Machine-learning estimates for real and hypothetical materials (not simulated directly):

crystal & symmetry & system & method & remark & result \\
\hline
rhombohedral Ac₂SrSi₂O₈ & R3̄m & (213̄1) surface plane & ML-r²SCAN+rVV10 & - & surface energy σ 1.2 J m-2 \\
orthorhombic CdBa₂As₂ & Cmc2₁ & (110) surface plane, from the bulk band edges & ML-HSE06 & - & IP 3.2 eV \\
Ni(001) on V-ended V3Si(001) (A15 structure) & - & - & ML-r²SCAN+rVV10 & this method failed a lab check & work of separation 4.9 J m-2 \\
Ca3(LuO3)2 & R-3c & Zr on Lu's site & ML-HSE06 & further charges may be stable & (−/0) defect level above the top of the valence band 5.1 eV \\
InSb₀.₁₂₅As₀.₈₇₅/Al₀.₅₆₂₅Ga₀.₄₃₇₅As₀.₄₃₇₅Sb₀.₅₆₂₅ heterojunction on GaAs(001) & - & - & ML-HSE06 with spin–orbit coupling & this method failed a lab check & conduction band discontinuity ΔEc (positive if higher in Al₀.₅₆₂₅Ga₀.₄₃₇₅As₀.₄₃₇₅Sb₀.₅₆₂₅) 0.8 eV \\
orthorhombic digallium trisulfide (Ga₂S₃) & Imm2 & gallium-site molybdenum (MoGa) & ML-HSE06 & further charges may be stable & (−/0) defect level above the top of the valence band 1.8 eV \\
amorphous Ta65Bi21Pb14 oxide & - & - & ML-r²SCAN+rVV10 & a learned potential made the glass & Young's modulus (Y) 67 GPa \\
CuGaSnTe4 & R3 & - & ML-r²SCAN+rVV10 & - & formation energy per atom -0.2 eV/atom \\
orthorhombic Fe₃Hf₂Mg & Pnma & (010) surface plane & ML-RPBE & - & hydrogen adsorption energy calculated with the RPBE functional -0.7 eV \\
triclinic S₂O₃F₂ & P1̄ & fluorine-site hydrogen (HF) & ML-HSE06 & further charges may be stable & (−/0) defect level above the top of the valence band 3.5 eV \\
GaP₀.₆₈₇₅As₀.₃₁₂₅/GaP₀.₄₃₇₅As₀.₅₆₂₅ heterojunction on AlP(001) & - & - & ML-HSE06 with spin–orbit coupling & this method failed a lab check & conduction band discontinuity ΔEc (positive if higher in GaAs₀.₅₆₂₅P₀.₄₃₇₅) 0.0 eV \\
orthorhombic ZnNa₂S₂ & Ibam & - & ML-r²SCAN+rVV10 & - & lattice contribution to the thermal conductivity at room temperature (directional average, single isotope per element, r2SCAN + BTE) 1.5 W/(m K) \\